Task: estimate the ML-DFT-r2SCAN result for amorphous 57.8TiO₂–20.5Nb₂O₅–21.7SiO₂ (mol%) (remark: a learned potential made the glass).
Answer: zero-frequency dielectric constant 19.6

Task: estimate the ML-r2SCAN+U and HSE06 result for AlUO3 (P21/m).
Answer: ε_inf 4.29

Q: What does ML-r2SCAN+rVV10 give for monolayer GaS on Cu(100)?
A: The work of separation without relaxation is 0.71 J/m2.

Task: estimate the ML model of a dielectric-dependent hybrid with spin–orbit coupling result for CaZrO₃/LaLu₀.₅Sc₀.₅O₃ (substrate: Ba₀.₅Pb₀.₅Sn₀.₅Ti₀.₅O₃(001)) (remark: this method failed a lab check).
Answer: band offset VBM(first layer) − VBM(second layer) -0.84 eV

Q: What does ML-DFT-HSE06 give for caesium tantalate (CsTaO₃) (P4mm, No. 99)?
A: The estimated Eg is 3.65 eV.

Task: estimate the ML-r2SCAN+rVV10 result for amorphous 85.7GeO₂–8.6Y₂O₃–5.7Ta₂O₅ (mol%) (remark: a learned potential made the glass).
Answer: modulus of elasticity in tension 65 GPa

Q: What does ML-DFT-HSE06 give for Ca(BrO3)2 (Fdd2)?
A: The estimated Eg is 6.16 eV.

Task: estimate the ML-DFT-r2SCAN result for amorphous 87HfO₂–7.3Al₂O₃–5.6B₂O₃ (mol%) (remark: a learned potential made the glass).
Answer: zero-frequency dielectric constant 16.5

Q: What does ML-DFT-r2SCAN give for YAl (Pnma)?
A: The shear modulus is 42.9 GPa.

Q: What does ML-DFT-r2SCAN give for the (110) surface of MgHfN2 (Pna21)?
A: The E_vac − E_VBM is 3.87 eV.

Q: What does ML-r2SCAN+rVV10 with HSE06 band edges give for hexagonal Na₃P(0001)/tetragonal SnO₂(100)?
A: The band offset VBM(film) − VBM(substrate) is 3.26 eV.

Q: What does ML-r2SCAN+rVV10 with HSE06 band edges give for hexagonal MoTe₂(0001) contacted by orthorhombic Ni₃B(001) (remark: this method failed a lab check)?
A: The n-type SBH is 0.45 eV.

Q: What does ML-r2SCAN+rVV10 with HSE06 band edges give for Ibam SiS2(010) on F-43m InSb(100)?
A: The band offset VBM(film) − VBM(substrate) is -2.78 eV.

Q: What does ML-DFT-r2SCAN give for Ru₉Pd₃Fe₄Mg₂₄ (P4/nmm, No. 129)?
A: The shear modulus is 46.7 GPa.

Q: What does ML-DFT-r2SCAN give for amorphous Co₅₃Ta₃₃Fe₁₄ (remark: a learned potential made the glass)?
A: The formation energy relative to the pure elements is 0.05 eV atom⁻¹.

Q: What does ML-r2SCAN+rVV10 give for ordered Sc₂Te₁.₅Se₁.₅ (1 1 0) (Cm, No. 8)?
A: The specific surface energy is 0.55 J/m2.